Predictions of a model fitted to DFT for known or invented materials (not first-principles results)

Na$_{3}$MnSc$_{3}$S$_{8}$ [No. 166] by ML-r²SCAN => maximum spin moment within an atomic sphere 3.10 Bohr magnetons
FeMnF$_{6}$ [No. 5] by ML-r2SCAN+U => maximum spin moment within an atomic sphere 4.04 Bohr magnetons
VPd4Ag [Pmmm] by ML-r²SCAN => maximum spin moment within an atomic sphere 1.53 Bohr magnetons
BaY$_{2}$Al$_{2}$CrO$_{12}$ [No. 74] by ML-r²SCAN => maximum spin moment within an atomic sphere 0.95 Bohr magnetons
K5US5 [C2/m] by ML-r2SCAN+rVV10 => maximum spin moment within an atomic sphere 1.15 Bohr magnetons
BaMnZrN3 [P21/m] by ML-r²SCAN => maximum spin moment within an atomic sphere 2.62 Bohr magnetons
Mg2CoWO6 [P21/c] by ML-r2SCAN+U => maximum spin moment within an atomic sphere 2.58 Bohr magnetons
Pd2MoSbO8 [Cmmm] by ML-r2SCAN+U => maximum spin moment within an atomic sphere 0.68 Bohr magnetons
Sc5V2Fe5Os3 [Pmm2] by ML-r²SCAN => maximum spin moment within an atomic sphere 2.55 Bohr magnetons
V$_{2}$Co$_{2}$Ag [No. 127] by ML-r²SCAN => maximum spin moment within an atomic sphere 0.95 Bohr magnetons
Sc2AlMo9O18 [P63/mmc] by ML-r²SCAN => maximum spin moment within an atomic sphere 1.51 Bohr magnetons
LaMnFeB2 [I-4m2] by ML-r²SCAN => maximum spin moment within an atomic sphere 2.30 Bohr magnetons
CaCoAsO$_{5}$ [No. 15] by ML-r2SCAN+U => maximum spin moment within an atomic sphere 2.84 Bohr magnetons
Rb2AgCuF6 [Fm-3m] by ML-r²SCAN => maximum spin moment within an atomic sphere 1.01 Bohr magnetons
Ca$_{2}$Mo$_{2}$Si$_{2}$N [No. 193] by ML-r²SCAN => maximum spin moment within an atomic sphere 0.19 Bohr magnetons
K5Rb6Li4Co5F30 [I4mm] by ML-r2SCAN+U => maximum spin moment within an atomic sphere 3.04 Bohr magnetons
ScMnSi [No. 15] by ML-r²SCAN => maximum spin moment within an atomic sphere 3.27 Bohr magnetons
AgIr [No. 12] by ML-r²SCAN => maximum spin moment within an atomic sphere 0.50 Bohr magnetons
Ho4FeSn [I422] by ML-r²SCAN (remark: 4f moments left out) => maximum spin moment within an atomic sphere 2.38 Bohr magnetons
NiPd$_{12}$Al$_{3}$ [No. 123] by ML-r²SCAN => maximum spin moment within an atomic sphere 1.15 Bohr magnetons
Cs$_{6}$Nb$_{2}$CoMo$_{12}$O$_{45}$ [No. 3] by ML-r2SCAN+U => maximum spin moment within an atomic sphere 2.68 Bohr magnetons
Li$_{2}$CuPdRuO$_{7}$ [No. 141] by ML-r²SCAN => maximum spin moment within an atomic sphere 0.97 Bohr magnetons
Zr2Cr4Si5 [Ibam] by ML-r²SCAN => maximum spin moment within an atomic sphere 1.82 Bohr magnetons
Ti6Co4WSe [P4/mmm] by ML-r²SCAN => maximum spin moment within an atomic sphere 1.46 Bohr magnetons